Surrogate-model predictions

zirconium digermanide (021)/Nb3Pt(100)
functional: ML-predicted r²SCAN+rVV10
separation work: 3.3 J m⁻²

platinum diselenide (0001)/ruthenium monosilicide (110)
functional: ML-predicted r²SCAN+rVV10
remark: this method failed a lab check: work of separation
separation work: 1 J m⁻²

nickel(001) in contact with gallium oxide (11−20) (corundum type)
functional: ML-predicted r²SCAN+rVV10
remark: this method failed a lab check: a work of adhesion's change between two substrates
ideal work of separation (W_sep): 2 J m⁻²

PdHg(101)/magnesium titanate (10-14)
functional: ML-predicted r²SCAN+rVV10
remark: this method failed a lab check: work of separation
separation work: 0.7 J m⁻²

titanium(0001)/CoSn(0001)
functional: ML-predicted r²SCAN+rVV10
separation work: 5.1 J m⁻²

platinum manganese (001)/yttrium sesquicarbide (100)
functional: ML-predicted r²SCAN+rVV10
separation work: 2.5 J m⁻²

hafnium nitride (100)/titanium aluminide (001)
functional: ML-predicted r²SCAN+rVV10
separation work: 3.3 J m⁻²

F-43m TaRuSb(100) on Fm-3m NaI(110)
functional: ML-predicted r²SCAN+rVV10
separation work: 0.7 J m⁻²

P4/mmm BaNb7O9(001) on Cmcm CrB(111)
functional: ML-predicted r²SCAN+rVV10
separation work: 1.8 J m⁻²

R-3m LiPb(11-20) on Fd-3m ScNi2(111)
functional: ML-predicted r²SCAN+rVV10
separation work: 2.2 J m⁻²

Pbcn Mo2C(111) on Pm-3m Ni3Si(100)
functional: ML-predicted r²SCAN+rVV10
separation work: 4.7 J m⁻²

RbHoO2(0001)/magnesium fluoride (100)
functional: ML-predicted r²SCAN+rVV10
separation work: 0.2 J m⁻²

HgIn(11-20)/manganese(II) fluoride (100)
functional: ML-predicted r²SCAN+rVV10
remark: this method failed a lab check: work of separation
separation work: 0.4 J m⁻²

erbium antimonide (100)/barium zirconate (110)
functional: ML-predicted r²SCAN+rVV10
remark: this method failed a lab check: work of separation
separation work: 1.1 J m⁻²

titanium monoselenide (10-10)/aluminum(111)
functional: ML-predicted r²SCAN+rVV10
separation work: 1 J m⁻²

hafnium diboride (0001)/copper aluminum disulfide (101)
functional: ML-predicted r²SCAN+rVV10
remark: this method failed a lab check: work of separation
separation work: 2.7 J m⁻²